Surrogate-model predictions for materials that may not exist:

ML-HSE06+SOC predicts that Si/Zn0.875Mg0.125Se on GaAs0.4375P0.5625(001) (remark: this method failed a lab check) has an electron barrier from the first layer into the second of 0.47 eV.

ML-HSE06+SOC predicts that the AlₓGa₁₋ₓN (x = 0.875)/In₀.₂₅Al₀.₅Ga₀.₂₅N heterojunction, pseudomorphic on Al₀.₅₆₂₅Ga₀.₄₃₇₅N(0001) (remark: this method failed a lab check) has an electron barrier from the first layer into the second of -1.35 eV.